Predictions of a model fitted to DFT for known or invented materials:

Compound; Symmetry; System; Functional; Remark; Result
GdAl4N5; I-4; (120) surface; ML-r²SCAN; -; IP 4.38 eV
orthorhombic Bi2S3(100) covered by perovskite GdScO3(001); -; -; ML-r2SCAN+rVV10 with HSE06 band edges; 4f levels left out; valence band offset of GdScO3 with respect to Bi2S3 -1.01 eV
orthorhombic GdAlO3(100) with a hexagonal C(0001) overlayer; -; -; ML-r2SCAN+rVV10; this method failed a lab check; work of separation W_sep 0.38 J/m^2
TaSn2 on Si(111), with segregated H; -; -; ML-r²SCAN; -; areal energy density of the interface 0.89 J/m^2
Cu7 K1 S4; P1; point defect S_K; ML-r2SCAN with HSE06 band edges; further charges may be stable; transition level ε(+/0) measured from the VBM 0.21 eV
amorphous In36Ge18Se46; -; -; ML-r2SCAN+rVV10; a learned potential made the glass; density 5.58 g/cm3
Al4 Os3 Pt1; Pmmm; (112) surface; ML-r²SCAN; -; electron work function 4.98 eV
As6 Fe3 O24 Sr2 V1; R3; -; ML-r2SCAN+U; -; hole effective mass mh* 7.6 mₑ
InGaAs (In content 50%)/InAs heterojunction on a (110) InP substrate; -; -; ML-HSE06+SOC; this method failed a lab check; conduction band offset of InAs with respect to In0.5Ga0.5As -0.09 eV
Ge1 O6 Sb1 Sc1; P42nm; -; ML-r2SCAN+U; -; hole effective mass mh* 1.66 mₑ
In0.625Al0.375As0.9375P0.0625/InAlP (In content 56.25%) heterojunction on a (110) GaAs0.55P0.45 substrate; -; -; ML-HSE06+SOC; this method failed a lab check; valence band offset of In0.625Al0.375As0.9375P0.0625 with respect to In0.5625Al0.4375P 0.74 eV
RuAl3Ge2; Amm2; -; ML-r²SCAN; -; modulus of rigidity 64 GPa
Ca6 Na2 O15 Si4; P2/c; point defect V_O, in the growth that favours it most; ML-r2SCAN with HSE06 band edges; further charges may be stable; formation energy ΔEf with the Fermi level at the center of the bandgap 0.48 eV
amorphous SiO2/HfO2 with an oxide layer of 75% Ca and 25% Gd; -; -; ML-r²SCAN; "a learned potential made the glass; this method failed a lab check; the HfO2 is largely crystalline"; threshold voltage shift ΔVth -0.781 V
Ag5 Sc1 Zn6; Immm; -; ML-r²SCAN; -; bulk modulus K 99 GPa
Ag1 Ca1 Se3 Y1; Cmcm; -; ML-HSE06; -; electronic part of the relative permittivity (εel) 6.68